Approximate values from a learned model for known or invented materials (not calculations):

amorphous Fe51In29P20 by ML-DFT (r2SCAN) (remark: a learned potential made the glass) => gravimetric density 7.15 g/cm^3
Si0.64Zn0.28Ga0.08O1.68 glass by ML-r2SCAN+rVV10 (remark: a learned potential made the glass) => gravimetric density 3.05 g/cm^3
Al0.72La0.23Mg0.05O1.48 glass by ML-r2SCAN+rVV10 (remark: a learned potential made the glass) => gravimetric density 4.07 g/cm^3
amorphous Zr27Se46S27 by ML-r2SCAN+rVV10 (remark: a learned potential made the glass) => gravimetric density 4.54 g/cm^3